Estimates from a network trained on simulations for known or invented materials:

compound; symmetry; method; result
Ba2La2Po5; C2/m; ML-r²SCAN; low-frequency dielectric constant 16
LuNpON (100) surface; Pmma; ML-GGA-PBEsol; specific surface energy 1.4 J/m^2